These calculated values have been blurred a little, so none is exact

o-HfO2 (Pca2_1), N incorporated on the O sublattice neighboring Ta incorporated on the Hf sublattice (NO–TaHf)
functional: approximate HSE06
charge-state transition level (3+/2+) referenced to the VBM: 1.81 eV